Values estimated by a neural network for real and hypothetical materials (not first-principles results):

With ML-r2SCAN meta-GGA, we obtain for Ag2O4S (C2/c, No. 15) an effective mass of holes of 2.51 mₑ. With ML-r2SCAN meta-GGA, we obtain for In(ONa)3 (R-3) an effective mass of holes of 10.1 mₑ. Calculations on F3Hf (P-1, No. 2) with ML-r2SCAN+U yield an effective mass of holes of 2.91 mₑ. Calculations on Cl6NaPuSr (P-31c, No. 163) with ML-r2SCAN+U+rVV10 yield an effective mass of holes of 35 mₑ.